Ba<sub>2</sub>SiSe<sub>4</sub> (Pnma) by ML-r2SCAN+SOC -> valence spin splitting coefficient α 0.0000 eV Å
Rb6Ta3Be4TeSe12 (P-1) by ML-r2SCAN+SOC -> valence spin splitting coefficient α 0.0000 eV Å
AsSCN (Pbcm) by ML-r2SCAN+SOC -> valence spin splitting coefficient α 0.0000 eV Å
SrSnS2 (C2/c) by ML-r2SCAN+SOC -> valence spin splitting coefficient α 0.0000 eV Å
Li<sub>2</sub>RhCuH<sub>6</sub> (P-3m1) by ML-r2SCAN+SOC -> valence spin splitting coefficient α 0.0000 eV Å
C<sub>3</sub>H<sub>3</sub>IO<sub>2</sub> (Cmce) by ML-r2SCAN+SOC -> valence spin splitting coefficient α 0.0000 eV Å
PbGe<sub>2</sub>Br<sub>6</sub> (C2/m) by ML-r2SCAN+SOC -> valence spin splitting coefficient α 0.0000 eV Å
C<sub>5</sub>H<sub>8</sub>O<sub>7</sub>P<sub>2</sub>Re<sub>2</sub> (C2/c) by ML-r2SCAN+SOC -> valence spin splitting coefficient α 0.0000 eV Å
NaAg<sub>5</sub>Br<sub>2</sub>Cl<sub>4</sub> (Amm2) by ML-r2SCAN+SOC -> valence spin splitting coefficient α 0.1100 eV Å
scandium thiophosphate (P-1) by ML-r2SCAN+SOC -> valence spin splitting coefficient α 0.0000 eV Å
ordered K<sub>0.5</sub>Cs<sub>0.5</sub>AgCl<sub>2</sub> (I222) by ML-r2SCAN+SOC -> valence spin splitting coefficient α 0.0648 eV Å
Rb4HI2Br (P2/m) by ML-r2SCAN+SOC -> valence spin splitting coefficient α 0.0000 eV Å